The neutral O vacancy in Ag1 In1 O8 S2 [C2/m, no. 12] (O-rich conditions) was studied in ML-DFT-r2SCAN, where its defect formation enthalpy ΔHf equals 2.42 eV.
The neutral Sr vacancy in Mo1 N4 Sr3 [Pmn2₁, no. 31] (Sr-rich conditions) was studied in ML-DFT-r2SCAN, where its defect formation enthalpy ΔHf equals 5.28 eV.